## Ca3Zn9GaIr2Au2 (C2/m)
ML-r²SCAN results
ΔHf: -0.4 eV per atom

## orthorhombic Sr₂MnGa₃ (Pmma, No. 51)
ML-r²SCAN results
ΔHf: -0.4 eV per atom

## rhombohedral La₃Si₂AgGe₄Pd₂ (R3m, No. 160)
ML-r²SCAN results
ΔHf: -0.8 eV per atom

## cubic LiAuZnSi (F4̄3m, No. 216)
ML-r²SCAN results
ΔHf: -0.2 eV per atom

## orthorhombic K₂Cd₅Ge₂S₁₀ (Cmm2, No. 35)
ML-r2SCANh results
ΔHf: -0.8 eV per atom

## Ca7HgF16 (Fm-3m)
ML-PBE0 results
ΔHf: -3.8 eV per atom

## RbLi3HfS4 (P-1)
ML-HSEsol results
ΔHf: -1.6 eV per atom

## MgZn2HgF8 (Pbam)
ML-r2SCAN+U results
ΔHf: -2.7 eV per atom

## monoclinic MgSnSbP (Cc, No. 9)
ML-r2SCAN+rVV10 results
ΔHf: -0.3 eV per atom

## tetragonal BaPdSnSe₂S₂ (P4/nbm, No. 125)
ML-r²SCAN results
ΔHf: -1.0 eV per atom

## monoclinic Sr₅Al₂ (C2/c, No. 15)
ML-r²SCAN results
ΔHf: -0.1 eV per atom

## tetragonal Sc₈Cr₈Ga₃Mo₂Pt₃ (P4/mmm, No. 123)
ML-r²SCAN results
ΔHf: -0.4 eV per atom